Machine-learning estimates for known or invented materials (not calculations)

compound	theory	smallest cross-interface atomic separation [Å]
body-centered cubic Na (110) on a trigonal GeO2 (10-11) substrate	ML-r²SCAN+rVV10	2.21
Pm-3m Ca3SnO(100) on Aea2 Si2CN4(100), fit 2	ML-r²SCAN+rVV10	1.95
rhombohedral perovskite CsGeI3 (11-20) on a hexagonal CdSe (11-20) substrate	ML-r²SCAN+rVV10	3.02
Im-3m Fe(100) on Fddd TiSi2(111)	ML-r²SCAN+rVV10	2.25
orthorhombic BaAg2 (011) on a cubic C (111) substrate	ML-r²SCAN+rVV10	2.26
monoclinic NiPS3 (001) on a cubic SrS (100) substrate	ML-r²SCAN+rVV10	3.42
Fm-3m PrN(100) on P41212 SiO2(001)	ML-r²SCAN+rVV10	1.75
I4/mmm ZrH2(101) on I-42d CuInS2(110)	ML-r²SCAN+rVV10	2.19
I-42d AgAlS2(101) on Pmc21 ScAlN2(010) [wurtzite (10-10)]	ML-r²SCAN+rVV10	1.82
Pm-3m Ca3PN(100) on Fm-3m NaBr(100)	ML-r²SCAN+rVV10	2.40
P21/c La2Si2O7(001) on Ia-3 Lu2O3(110)	ML-r²SCAN+rVV10	2.15
cubic Ar (111) on a trirutile-type Bi2MgO6 (101) substrate	ML-r²SCAN+rVV10	3.23
orthorhombic Ag2SiO3 (001) on a hexagonal ZnO (11-20) substrate	ML-r²SCAN+rVV10	1.98
double perovskite Ca3WO6 (001) on a cubic LaRu2 (111) substrate	ML-r²SCAN+rVV10	2.12
CaF2-type NiSi2 (111) on a tetragonal WSi2 (001) substrate	ML-r²SCAN+rVV10	2.29
face-centered cubic Au (111) on an orthorhombic RuGa2 (001) substrate, coincidence cell 2	ML-r²SCAN+rVV10	2.60